Predictions of a model fitted to DFT for known or invented materials (not first-principles results)

With ML-r2SCAN+rVV10 with HSE06 band edges, we obtain for a native Ag interstitial in UAg3Sr2S6 (C2/m, monoclinic) (remark: further charges may be stable) a (+/0) donor level above the valence band of 1.49 eV.
With ML-r2SCAN+rVV10 with HSE06 band edges, we obtain for a S-on-P substitution in BaP3 (C2/m, monoclinic) (remark: further charges may be stable) a (+/0) donor level above the valence band of 0.79 eV.